# ML estimates for materials that may not exist (not calculations)

Mg0.25Zn0.75Se/Ga0.3125Al0.6875As heterojunction, (001) orientation, at the in-plane lattice constant of AlP
functional: ML-HSE06 + spin-orbit coupling
remark: this method failed a lab check
conduction band offset of Al0.6875Ga0.3125As with respect to Zn0.75Mg0.25Se: 0.0 eV

In0.6875Ga0.3125P/InAs0.25P0.75 on InAs0.25P0.75(110)
functional: ML-HSE06 + spin-orbit coupling
remark: this method failed a lab check
conduction band offset of InAs0.25P0.75 with respect to In0.6875Ga0.3125P: 0.0 eV

Al0.125Ga0.875As0.5625P0.4375/Ge0.65625Si0.34375 heterojunction, (001) orientation, at the in-plane lattice constant of InAs
functional: ML-HSE06 + spin-orbit coupling
remark: this method failed a lab check
conduction band offset of Si0.34375Ge0.65625 with respect to Al0.125Ga0.875As0.5625P0.4375: -0.3 eV

InP0.5625As0.4375/InAs heterojunction, (110) orientation, at the in-plane lattice constant of In0.125Ga0.875Sb
functional: ML-HSE06 + spin-orbit coupling
remark: this method failed a lab check
conduction band offset of InAs with respect to InAs0.4375P0.5625: -0.1 eV

AlSb/InSb0.0625As0.9375 heterojunction, (001) orientation, at the in-plane lattice constant of InAs0.625Sb0.375
functional: ML-HSE06 + spin-orbit coupling
remark: this method failed a lab check
conduction band offset of InAs0.9375Sb0.0625 with respect to AlSb: -1.5 eV

Ge/ZnTe0.625S0.375 heterojunction, (110) orientation, at the in-plane lattice constant of Ge
functional: ML-HSE06 + spin-orbit coupling
remark: this method failed a lab check
conduction band offset of ZnS0.375Te0.625 with respect to Ge: 0.4 eV

In0.1875Al0.125Ga0.6875As0.8125P0.1875/Al0.125Ga0.875As0.8125Sb0.1875 heterojunction, (001) orientation, at the in-plane lattice constant of GaAs0.5625Sb0.4375
functional: ML-HSE06 + spin-orbit coupling
remark: this method failed a lab check
conduction band offset of Al0.125Ga0.875As0.8125Sb0.1875 with respect to In0.1875Al0.125Ga0.6875As0.8125P0.1875: 0.0 eV

GaAs/In0.1875Al0.3125Ga0.5As on InP(110)
functional: ML-HSE06 + spin-orbit coupling
remark: this method failed a lab check
conduction band offset of In0.1875Al0.3125Ga0.5As with respect to GaAs: 0.3 eV

Si0.90625Ge0.09375/Si0.8125Ge0.15625Sn0.03125 on Si0.125Ge0.875(110)
functional: ML-HSE06 + spin-orbit coupling
remark: this method failed a lab check
conduction band offset of Si0.8125Ge0.15625Sn0.03125 with respect to Si0.90625Ge0.09375: 0.1 eV

Al0.75Ga0.25As/Hg0.375Zn0.625S on GaAs(110)
functional: ML-HSE06 + spin-orbit coupling
remark: this method failed a lab check
conduction band offset of Hg0.375Zn0.625S with respect to Al0.75Ga0.25As: -0.9 eV

Si0.8125Ge0.1875/Si0.9375Sn0.0625 on Si0.5Ge0.5(001)
functional: ML-HSE06 + spin-orbit coupling
remark: this method failed a lab check
conduction band offset of Si0.9375Sn0.0625 with respect to Si0.8125Ge0.1875: 0.0 eV

CdS0.4375Se0.3125Te0.25/In0.625Al0.125Ga0.25As on ZnTe(001)
functional: ML-HSE06 + spin-orbit coupling
remark: this method failed a lab check
conduction band offset of In0.625Al0.125Ga0.25As with respect to CdS0.4375Se0.3125Te0.25: -0.2 eV

In0.5Ga0.5As0.3125P0.6875/CdTe0.3125S0.6875 heterojunction, (001) orientation, at the in-plane lattice constant of InP
functional: ML-HSE06 + spin-orbit coupling
remark: this method failed a lab check
conduction band offset of CdS0.6875Te0.3125 with respect to In0.5Ga0.5As0.3125P0.6875: -0.2 eV

Zn0.375Cd0.625S0.1875Se0.8125/Ga0.6875Al0.3125As heterojunction, (001) orientation, at the in-plane lattice constant of GaAs
functional: ML-HSE06 + spin-orbit coupling
remark: this method failed a lab check
conduction band offset of Al0.3125Ga0.6875As with respect to Zn0.375Cd0.625S0.1875Se0.8125: 0.7 eV

Ga0.6875In0.3125As/In0.0625Al0.9375As0.9375Sb0.0625 heterojunction, (001) orientation, at the in-plane lattice constant of GaAs
functional: ML-HSE06 + spin-orbit coupling
remark: this method failed a lab check
conduction band offset of In0.0625Al0.9375As0.9375Sb0.0625 with respect to In0.3125Ga0.6875As: 0.4 eV

GaSb0.125As0.875/Al0.375Ga0.625As0.1875Sb0.8125 heterojunction, (001) orientation, at the in-plane lattice constant of GaAs
functional: ML-HSE06 + spin-orbit coupling
remark: this method failed a lab check
conduction band offset of Al0.375Ga0.625As0.1875Sb0.8125 with respect to GaAs0.875Sb0.125: 0.2 eV

Si/Al0.75In0.25P heterojunction, (001) orientation, at the in-plane lattice constant of GaAs
functional: ML-HSE06 + spin-orbit coupling
remark: this method failed a lab check
conduction band offset of In0.25Al0.75P with respect to Si: 0.5 eV

GaAs/MgS0.1875Se0.8125 on ZnSe(001)
functional: ML-HSE06 + spin-orbit coupling
remark: this method failed a lab check
conduction band offset of MgS0.1875Se0.8125 with respect to GaAs: 0.4 eV

In0.9375Al0.0625As0.5625P0.4375/GaAs0.875P0.125 on AlAs0.125P0.875(001)
functional: ML-HSE06 + spin-orbit coupling
remark: this method failed a lab check
conduction band offset of GaAs0.875P0.125 with respect to In0.9375Al0.0625As0.5625P0.4375: 0.6 eV

In0.5625Al0.125Ga0.3125As/In0.6875Al0.3125Sb on In0.25Al0.75Sb(001)
functional: ML-HSE06 + spin-orbit coupling
remark: this method failed a lab check
conduction band offset of In0.6875Al0.3125Sb with respect to In0.5625Al0.125Ga0.3125As: 1.0 eV

Al0.625Ga0.375Sb/Al0.375Ga0.625Sb on GaAs(001)
functional: ML-HSE06 + spin-orbit coupling
remark: this method failed a lab check
conduction band offset of Al0.375Ga0.625Sb with respect to Al0.625Ga0.375Sb: 0.1 eV

AlAs0.875Sb0.125/In0.75Al0.25As on AlAs0.4375Sb0.5625(001)
functional: ML-HSE06 + spin-orbit coupling
remark: this method failed a lab check
conduction band offset of In0.75Al0.25As with respect to AlAs0.875Sb0.125: -0.5 eV

GaAs/GaP heterojunction, (110) orientation, at the in-plane lattice constant of GaAs
functional: ML-HSE06 + spin-orbit coupling
remark: this method failed a lab check
conduction band offset of GaP with respect to GaAs: 0.1 eV

GaSb/Ga0.25Al0.75Sb heterojunction, (001) orientation, at the in-plane lattice constant of Al0.75Ga0.25Sb
functional: ML-HSE06 + spin-orbit coupling
remark: this method failed a lab check
conduction band offset of Al0.75Ga0.25Sb with respect to GaSb: 0.5 eV